Surrogate-model predictions

Within estimated r2SCAN+rVV10, the tetragonal BaMoO4(001)/chalcopyrite CaGeN2(001) interface is found to have a work of separation of 1.78 J/m².
Within estimated r2SCAN+rVV10, the tetragonal BaCu2O2(001)/cubic NaBr(100) interface is found to have a work of separation of 0.73 J/m².
Within estimated r2SCAN+rVV10, the orthorhombic Te2SO7(010)/trigonal CaMg2Sb2(10-11) interface is found to have a work of separation of 0.35 J/m².
the hexagonal NbSi2(10-11)/monoclinic InTaO4(010) interface was studied in estimated r2SCAN+rVV10 (remark: this method failed a lab check: work of separation), where its work of separation equals 1.83 J/m².
Within estimated r2SCAN+rVV10, Fd-3m ZrW2(110) on R-3m Ca2PI(0001) (remark: this method failed a lab check: work of separation) is found to have a work of separation of 0.75 J/m².
Within estimated r2SCAN+rVV10, the hexagonal NdGa2(0001)/body-centered cubic W(110) interface is found to have a work of separation of 3.64 J/m².
the post-perovskite CaPtO3(010)/rhombohedral YOF(0001) interface was studied in estimated r2SCAN+rVV10, where its work of separation equals 0.85 J/m².
I4/m Nb5Te4(110) on Pbca ZnAs(010) was studied in estimated r2SCAN+rVV10 (remark: this method failed a lab check: work of separation), where its work of separation equals 0.73 J/m².
Within estimated r2SCAN+rVV10, the orthorhombic ZrGeTe4(010)/orthorhombic LaRhO3(001) interface is found to have a work of separation of 0.72 J/m².
C2/m Ni3Sn4(20-1) on Fm-3m Co2FeAl(111) was studied in estimated r2SCAN+rVV10, where its work of separation equals 3.47 J/m².
Within estimated r2SCAN+rVV10, the tetragonal Ta4N5(100)/orthorhombic RuGa2(010) interface (remark: this method failed a lab check: work of separation) is found to have a work of separation of 2.39 J/m².
the tetragonal MoSi2(110)/hexagonal Ru7B3(10-10) interface was studied in estimated r2SCAN+rVV10, where its work of separation equals 4.89 J/m².
Within estimated r2SCAN+rVV10, the TiSi2(001) (Fddd)/hexagonal PdTe(0001) interface is found to have a work of separation of 2.96 J/m².
the monoclinic Ga2O3(100)/chalcopyrite AgGaTe2(103) interface was studied in estimated r2SCAN+rVV10, where its work of separation equals 0.36 J/m².
Within estimated r2SCAN+rVV10, the orthorhombic Cu2GeTe3(010)/tetragonal Mo3B2(201) interface is found to have a work of separation of 2.22 J/m².
the cubic Si(100)/tetragonal CuGaSe2(101) interface was studied in estimated r2SCAN+rVV10, where its work of separation equals 1.36 J/m².
I4/mmm OsAl2(001) on Cmcm CaSO4(010) was studied in estimated r2SCAN+rVV10, where its work of separation equals 0.86 J/m².
the CuZn(110)/Al2O3(0001) (corundum type) interface was studied in estimated r2SCAN+rVV10 (remark: this method failed a lab check: a work of adhesion's change between two substrates), where its work of separation equals 1.16 J/m².
Within estimated r2SCAN+rVV10, P63/mmc Co(0001) on Pna21 ZnCl2(010) (remark: this method failed a lab check: work of separation) is found to have a work of separation of 0.96 J/m².
Within estimated r2SCAN+rVV10, the tetragonal Si3Ge(112) [diamond structure (110)]/orthorhombic Y3TaO7(100) interface is found to have a work of separation of 1.5 J/m².
Within estimated r2SCAN+rVV10, the t-ZrO2(100)/bixbyite Tm2O3(110) interface is found to have a work of separation of 2.97 J/m².
Within estimated r2SCAN+rVV10, the cubic AcH2(111)/orthorhombic GeSe(001) interface (remark: this method failed a lab check: work of separation) is found to have a work of separation of 1.06 J/m².
the Be(0001)/TaN(001) (rock salt type) interface was studied in estimated r2SCAN+rVV10 (remark: this method has passed no lab check, and failed one on pairs that react), where its work of separation equals 2.6 J/m².
the face-centered cubic Ac(111)/cubic Ca3SnO(110) interface was studied in estimated r2SCAN+rVV10 (remark: this method failed a lab check: work of separation), where its work of separation equals 0.98 J/m².
the bct In(110)/orthorhombic RuGa2(010) interface was studied in estimated r2SCAN+rVV10 (remark: this method failed a lab check: work of separation), where its work of separation equals 2.11 J/m².
Within estimated r2SCAN+rVV10, the hexagonal NbB2(0001)/orthorhombic Si2N2O(100) interface (remark: this method failed a lab check: work of separation) is found to have a work of separation of 3.49 J/m².
Within estimated r2SCAN+rVV10, P63/mmc Sr(10-10) on P4/mmm NbIr(100) is found to have a work of separation of 2.92 J/m².
the cubic TlBr(110)/orthorhombic Ca2SnO4(101) interface was studied in estimated r2SCAN+rVV10, where its work of separation equals 0.72 J/m².
P4132 Ta3Al2C(110) on F-43m GaAs(110) was studied in estimated r2SCAN+rVV10 (remark: this method failed a lab check: work of separation), where its work of separation equals 2.15 J/m².
the cubic ZrB12(100)/ferroelectric orthorhombic HfO2(100) interface was studied in estimated r2SCAN+rVV10 (remark: this method failed a lab check: work of separation), where its work of separation equals 2.28 J/m².
the cubic YPt3(110)/cubic CsPbCl3(100) interface was studied in estimated r2SCAN+rVV10 (remark: this method failed a lab check: work of separation), where its work of separation equals 1.35 J/m².
the bct In(101)/orthorhombic FeAl6(100) interface was studied in estimated r2SCAN+rVV10, where its work of separation equals 1.29 J/m².